Surrogate-model predictions

Calculations on P-3m1 CaMg2Bi2(0001) on R-3m NaInSe2(10-14) with ML-r2SCAN+rVV10 yield an interface separation energy of 0.67 J/m2.

Calculations on Cmce CoGe2(111) on P63/mcm Hf5Ge3(10-10) with ML-r2SCAN+rVV10 yield an interface separation energy of 3.42 J/m2.

With ML-r2SCAN+rVV10, we obtain for C15 NdMg2(111) with an orthorhombic ScSi(010) overlayer an interface separation energy of 1.77 J/m2.

With ML-r2SCAN+rVV10, we obtain for rhombohedral Al4C3(0001) with a bcc Li(110) overlayer (remark: this method failed a lab check: work of separation) an interface separation energy of 1.03 J/m2.